These calculated values have been blurred a little, so none is exact

| compound | space group | case | functional | remark | result |
|---|---|---|---|---|---|
| HfO2 | Pca21 | C on O's site next to F on O's site | approximate hybrid DFT (HSE06) | - | binding energy E$_{b}$ (($\mathrm{C_{O}}$-$\mathrm{F_{O}}$) (q = +1) formed from $\mathrm{C_{O}}$ (q = 0) + $\mathrm{F_{O}}$ (q = +1), isolated defects minus complex) 0.06 eV |
| alpha-Al$_{2}$O$_{3}$ | R$\bar{3}$c, #167 | $\mathrm{H_{i}}$-$\mathrm{C_{Al}}$ | approximate hybrid DFT (HSE06) | C_Al–H_i(-2) has rearranged away from the named sites | binding energy E$_{b}$ (($\mathrm{C_{Al}}$-$\mathrm{H_{i}}$) (q = -2) formed from $\mathrm{C_{Al}}$ (q = -1) + $\mathrm{H_{i}}$ (q = -1), isolated defects minus complex) 3.86 eV |
| wurtzite GaN | - | $\mathrm{Va_{Ga}}$-$\mathrm{Be_{Ga}}$ | approximate hybrid DFT (HSE06) | Be_Ga–v_Ga(+1) can rearrange into a lower defect; the host may rearrange around Be_Ga–v_Ga(+1); Be_Ga–v_Ga can rearrange into a lower defect | binding energy E$_{b}$ (($\mathrm{Be_{Ga}}$-$\mathrm{Va_{Ga}}$) (q = +1) formed from $\mathrm{Be_{Ga}}$ (q = 0) + $\mathrm{Va_{Ga}}$ (q = +1), isolated defects minus complex) 0.46 eV |
| InGaZnO$_{4}$ | P2/m, #10 | $\mathrm{W_{In}}$-$\mathrm{Li_{Zn}}$, chemically ordered alloy | approximate hybrid DFT (HSE06) | - | binding energy E$_{b}$ (neutral pair from neutral constituents, isolated defects minus complex) 2.66 eV |
| 4H-SiC | P63mc | interstitial C next to interstitial O | approximate hybrid DFT (HSE06) | - | binding energy E$_{b}$ (($\mathrm{C_{i}}$-$\mathrm{O_{i}}$) (q = +2) formed from $\mathrm{C_{i}}$ (q = +2) + $\mathrm{O_{i}}$ (q = 0), isolated defects minus complex) 3.18 eV |